Neural-network predictions (not simulated directly)

With ML-r2SCAN+rVV10, we obtain for triclinic Cs3CoCu6SnGe3Se16 (P-1) an effective mass of a hole (m*_h) of 3 m₀.
Calculations on orthorhombic Ag2SiS3 (Cmc21) with ML-r2SCAN+rVV10 yield an effective mass of a hole (m*_h) of 1.3 m₀.
Calculations on orthorhombic BiInTe (Pnma) with ML-HSE06 with spin-orbit coupling where it matters, averaged at 300 K, over all directions yield an average hole effective mass (HSE06) of 0.4 m₀.
Calculations on Cs4Ba5Zn2O13 (P1) with an ML model of a calculation of effective masses (r2SCAN on HSE06's structure, without spin-orbit coupling) yield a mean hole effective mass m_h* of 9 m₀.
With ML-r2SCAN meta-GGA, we obtain for rhombohedral PbHgF6 (R-3) an effective mass of a hole (m*_h) of 1.9 m₀.
With ML-r2SCAN meta-GGA, we obtain for orthorhombic KCoPuSe3 (Cmcm) an effective mass of a hole (m*_h) of 2.1 m₀.
With ML-r2SCAN meta-GGA, we obtain for Dy2Te4SO14 (P-1) an effective mass of a hole (m*_h) of 6 m₀.
Calculations on Na3RbFeH6 (R-3m) with ML-r2SCAN meta-GGA yield an effective mass of a hole (m*_h) of 31 m₀.
With ML-r2SCAN+rVV10, we obtain for Cu3(TeO3)2Cl2 (C2/m) an effective mass of a hole (m*_h) of 4 m₀.
Calculations on triclinic C9H7ClN2 (P-1) with ML-r2SCAN+rVV10 yield an effective mass of a hole (m*_h) of 7 m₀.
Calculations on K4Sr(CN2)3 (Im-3m) with ML-r2SCAN meta-GGA yield an effective mass of a hole (m*_h) of 1.9 m₀.
With ML-r2SCAN+rVV10, we obtain for orthorhombic Cs4AgI5 (Immm) an effective mass of a hole (m*_h) of 2.7 m₀.
With ML-r2SCAN+U, we obtain for LiNiScF6 (P42nm) an effective mass of a hole (m*_h) of 23 m₀.
With ML-r2SCAN meta-GGA, we obtain for KNaTiF6 (Pnma) an effective mass of a hole (m*_h) of 24 m₀.
Calculations on CsYTe2 (R-3m) with ML-r2SCAN+rVV10 yield an effective mass of a hole (m*_h) of 0.5 m₀.
Calculations on triclinic C15H12F2O2 (P-1) with ML-r2SCAN+rVV10 yield an effective mass of a hole (m*_h) of 10 m₀.
Calculations on La2NbCr2CoO10 (P321) with ML-r2SCAN+U yield an effective mass of a hole (m*_h) of 8 m₀.
Calculations on orthorhombic KLiMgZnO4 (Cmc21) with ML-r2SCAN+rVV10, averaged at 300 K yield a mean hole effective mass m_h* of 4 m₀.
With ML-r2SCAN+rVV10, we obtain for triclinic Ba5Sr6Al3GeSb2P9 (P-1) an effective mass of a hole (m*_h) of 1.5 m₀.
Calculations on FrCa3ScTa6Se2O26 (P-1) with ML-r2SCAN+U yield an effective mass of a hole (m*_h) of 8 m₀.
Calculations on orthorhombic CaLu16TeSe8O20 (Cmcm) with ML-r2SCAN meta-GGA yield an effective mass of a hole (m*_h) of 0.8 m₀.
With ML-r2SCAN+rVV10, we obtain for triclinic K2HfInAt6Cl (P-1) an effective mass of a hole (m*_h) of 0.8 m₀.
Calculations on monoclinic Cs6Fe2CoAg3F18 (P21) with ML-r2SCAN+U yield an effective mass of a hole (m*_h) of 4 m₀.
With ML-r2SCAN+rVV10, we obtain for monoclinic AgHP2O6 (C2/c) an effective mass of a hole (m*_h) of 9 m₀.
Calculations on C15H14ClN (Cc) with ML-r2SCAN+rVV10 yield an effective mass of a hole (m*_h) of 10 m₀.
With ML-r2SCAN+rVV10, we obtain for tetragonal SeOBr4 (I4) an effective mass of a hole (m*_h) of 2.2 m₀.
Calculations on orthorhombic Ca3GeP4 (Pnma) with ML-r2SCAN+rVV10 yield an effective mass of a hole (m*_h) of 0.6 m₀.
With ML-r2SCAN meta-GGA, we obtain for triclinic ZrGa2B28 (P1) an effective mass of a hole (m*_h) of 1.2 m₀.
Calculations on triclinic Zn4Cd8Te3O9 (P1) with ML-r2SCAN+rVV10 yield an effective mass of a hole (m*_h) of 1.0 m₀.
Calculations on triclinic C12F12N2O2S2 (P-1) with ML-r2SCAN+rVV10 yield an effective mass of a hole (m*_h) of 7 m₀.
With ML-r2SCAN+U, we obtain for triclinic HgNiF5 (P-1) an effective mass of a hole (m*_h) of 2.0 m₀.
Calculations on Cu4Ta2O9 (Cc) with ML-r2SCAN+U yield an effective mass of a hole (m*_h) of 10 m₀.